Approximate values from a learned model for known or invented materials

## melt-quenched amorphous Ti0.66Hf0.26Sr0.08O1.92
ML-r²SCAN with HSE06's shift results
remark: a learned potential made the glass; this method failed a lab check
estimated Eg (Tauc): 4.17 eV

## β-Al0.75In0.25GaO3/β-Al0.75Ga1.25O3 on β-Al0.75In0.25GaO3(001)
an ML model of a dielectric-dependent hybrid+SOC results
remark: this method failed a lab check
valence band offset (β-Al0.75In0.25GaO3 relative to β-Al0.75Ga1.25O3): 0.02 eV

## ML WSSe (S side down) contacted by Td-WTe2
ML-r²SCAN+rVV10 with HSE06 band edges results
remark: this method failed a lab check
Schottky barrier Φn: 0.59 eV

## Mg3HgS4 [P-43m], B_Mg
an ML model of the study of a defect (r²SCAN, against HSE06's band edges) results
remark: further charges may be stable
defect formation enthalpy at mid-gap EF under the growth conditions most favourable to the defect: 0.82 eV

## YCrSeO6 [P-31c]
ML-r²SCAN results
incompressibility: 172 GPa

## Ba6Zn7F26 [Cm]
ML-r²SCAN+U results
E_form: -3.36 eV/atom

## film of palmierite-type barium orthovanadate (01-12) on rhombohedral calcium cyanamide (01-12)
ML-r²SCAN+rVV10 with HSE06 band edges results
valence band offset (Ba3V2O8 relative to CaCN2): -1.86 eV

## amorphous Sb34Se51Te15
an ML model of a learned potential results
ρ_mass: 5.35 g/cm3